Co4Sr3CaO12 (P1, No. 1) / ML-r²SCAN+U and PBEsol+U / low-frequency dielectric constant 19.8
SrZr4(PO4)6 (R-3), Al on Zr's site / ML-r²SCAN with HSE06 band edges (remark: further charges may be stable) / trap level E_t − E_v (-/0) 1.71 eV
Sn(SeO4)2·2H2O (P21/c, No. 14) / ML-HSE / high-frequency relative permittivity 2.69
a-AsSbTe (atomic ratio As:Sb:Te = 13:63:24) / ML-r²SCAN+rVV10 (remark: a learned potential made the glass) / modulus of elasticity in tension 28.2 GPa
LiRaSb (P-3, No. 147), interstitial Sb / ML-HSE (remark: further charges may be stable) / trap level E_t − E_v (-/0) 0.62 eV
interface of Mg0.9375Cd0.0625S with Zn0.6875Mg0.3125S0.4375Te0.5625 on Si0.25Ge0.75(001) / ML-HSE06 + spin-orbit coupling (remark: this method failed a lab check) / E_v(Cd0.0625Mg0.9375S) - E_v(Zn0.6875Mg0.3125S0.4375Te0.5625) -2.07 eV
Ti12H8F2N2O2 (P-1, No. 2) / ML-HSE / predicted E_g 0.00 eV
ZnTi28N35 (I4/m) / ML-r²SCAN / modulus of elasticity in shear 173 GPa
rock-salt NbN(100)/WSe2(0001) interface / ML-r²SCAN+rVV10 (remark: this method failed a lab check) / work per unit area to separate the interface into two free surfaces 0.74 J m-2
Al2Ge2O7 (Pnma) / ML-r²SCAN / clamped-ion permittivity ε_∞ computed with the r2SCAN functional 2.94
Zr4Hf2P4N2O3 (P21, No. 4) / ML-r²SCAN and HSE06 / high-frequency relative permittivity 10.9
SnBi2Te3 (C2/m, No. 12) / ML-r²SCAN+rVV10 / ΔE_f -0.18 eV atom⁻¹
a-Ti29.3Ge4O66.7 / ML-r²SCAN+rVV10 (remark: a learned potential made the glass) / formation energy -3.10 eV atom⁻¹
BeCd2Se3 (P61, No. 169) / ML-r²SCAN+rVV10 / ΔE_f -0.75 eV atom⁻¹
AlGaO3/SiGe3 / ML-r²SCAN with hybrid band edges (remark: a learned potential made the glass; this method failed a lab check) / conduction band offset (CBO, AlGaO3 minus SiGe3) 0.95 eV
CuV16Sn7Se56 (C2) / ML-r²SCAN / predicted E_g 0.00 eV